Machine-learning estimates, not calculations

At the surrogate HSE06 level, a nearest-neighbor pair of an extra, interstitial Cu atom and Zr substituting for O in monoclinic ZrO2 (remark: shallow levels aren't counted) shows a ε(0/-1) referenced to the valence band edge of 4.35 eV.
At the ML-predicted HSE06 level, a complex of substitutional O on the Si sublattice and a Mn interstitial in silicon (remark: shallow levels aren't counted) shows a +1/0 ionization level above the VBM of 0.89 eV.
According to ML-predicted HSE06, a complex of substitutional S on the O sublattice and Sr substituting for Si in alpha-quartz SiO2 (P3221) (remark: shallow levels aren't counted) has a 0/-1 ionization level above the VBM of 3.73 eV.
According to ML-HSE06, W on the Hf site next to W substituting for Hf in HfO2 (Pca21) (remark: shallow levels aren't counted) has an energy of the 0/-1 transition above the valence band top of 4.73 eV.
According to ML-predicted HSE06, Al at a Zr site paired with a Hf_i interstitial in HfZrO4 (Pc) (an ordered alloy) (remark: shallow levels aren't counted) has a -1/-2 thermodynamic level (from VBM) of 5.22 eV.
At the ML-predicted HSE06 level, As substituting for Al as a nearest neighbour of a single Mo atom replacing Al in corundum (Al2O3) (remark: shallow levels aren't counted) shows a transition level above valence band (-2/-3) of 6.87 eV.
At the ML-predicted HSE06 level, the Mo_C-P_Si complex in 4H-SiC (remark: shallow levels aren't counted) shows a +2/+1 level relative to the VBM of 1.32 eV.